Q: What does ML-DFT-r2SCAN give for Cs$_2$O$_3$Ra$_2$ (space group R$\bar{3}$m)?
A: The shear modulus is 10.0 GPa.

Q: What does ML-DFT-r2SCAN give for Mg$_4$P$_3$Te (space group P1)?
A: The shear modulus is 23.2 GPa.